Estimated by a model fitted to DFT

ML-estimated HSE06 predicts that the Ca(Hf)–Y(Hf) center in o-hafnium dioxide (space group Pca21, #29) (remark: shallow levels aren't counted) has an E(−/3−) - E_VBM of 1.44 eV.

ML-estimated HSE06 predicts that the Cl(O)–Zn(Si) center in hafnon (hafnium(IV) silicate) (remark: shallow levels aren't counted) has an E(−/3−) - E_VBM of 6.91 eV.

ML-predicted HSE06 gives the Ba(Al)–Be(Al) center in wurtzite aluminium nitride (remark: shallow levels aren't counted) an E(2+/+) - E_VBM of 0.1 eV.

surrogate HSE06 predicts that Zn on Ge's site next to a vacancy of Ge in diamond-cubic Ge (space group Fd-3m) (remark: shallow levels aren't counted) has an E(2−/3−) - E_VBM of 0.64 eV.

estimated HSE06 gives the Sr(Al)–W(Al) center in θ-aluminium oxide (space group C2/m, #12) (remark: shallow levels aren't counted) an E(+/0) - E_VBM of 3.24 eV.

surrogate HSE06 predicts that the Cl(Si)–Zn(Si) center in 4H-carborundum (space group P63mc, #186) (remark: shallow levels aren't counted) has an E(0/−) - E_VBM of 2.05 eV.

ML-HSE06 predicts that the C(O)–Te(O) center in α-quartz silicon(IV) oxide (space group P3221, #154) (remark: shallow levels aren't counted) has an E(0/−) - E_VBM of 5.27 eV.

ML-predicted HSE06 gives the P(O)–V(Ga) center in monoclinic gallia (remark: shallow levels aren't counted) an E(0/2−) - E_VBM of 3.21 eV.

ML-estimated HSE06 predicts that the Nb(Mo)–Be(i) center in 2H-molybdenum(IV) sulfide (remark: shallow levels aren't counted) has an E(+/0) - E_VBM of 1.37 eV.

ML-estimated HSE06 predicts that the In(Zn)–Ti(Zn) center in zincite (zinc monoxide) (remark: shallow levels aren't counted) has an E(3+/2+) - E_VBM of 1.86 eV.

ML-estimated HSE06 predicts that the C(F)–Sn(Ca) center in fluorite calcium difluoride (remark: shallow levels aren't counted) has an E(3−/4−) - E_VBM of 9.26 eV.

ML-estimated HSE06 gives the Ba(Si)–Sb(Si) center in zirconium(IV) silicate (space group I41/amd, #141) (remark: shallow levels aren't counted) an E(0/−) - E_VBM of 2.36 eV.